Predictions of a model fitted to DFT for possibly hypothetical materials:

Calculations on NaBr (100) (Fm3̄m)/CuInTe₂ (001) (I4̄2d) with ML-r2SCAN+rVV10 with HSE06 band edges yield a valence-band edge of NaBr above that of CuInTe₂ of -1.41 eV.

With ML-r2SCAN meta-GGA, we obtain for trigonal BaPt₂CoSn (P3m1, No. 156) an E_f of -0.51 eV per atom.